ML estimates for real and hypothetical materials:

When a-Bi0.85Si0.12Al0.03O0.62N0.62 is calculated with ML-r²SCAN (remark: a learned potential made the glass), the static relative permittivity is 26.7.